## ZrCo3Si2 (P6/mmm)
ML-r2SCAN results
magnetisation: 0.026 T

## B13Ru2Rh5 (Cmcm)
ML-r2SCAN results
magnetisation: 0.015 T

## Hf3Zr4Al3Ga4Cu2 (R-3)
ML-r2SCAN results
magnetisation: 0.027 T

## BaTi14MnBr6F32 (Cm)
ML-r2SCAN+U results
magnetisation: 0.069 T

## Gd7TmGa8O24 (Cm)
ML-r2SCAN results
remark: 4f moments left out
magnetisation: 0.007 T

## ErAl7Co5Cu6Au12 (Immm)
ML-r2SCAN results
remark: 4f moments left out
magnetisation: 0.015 T

## MnCrBi2S9 (P21/c)
ML-r2SCAN+rVV10 results
magnetisation: 0.026 T

## V2Ni6Ga (C2/m)
ML-r2SCAN results
magnetisation: 0.042 T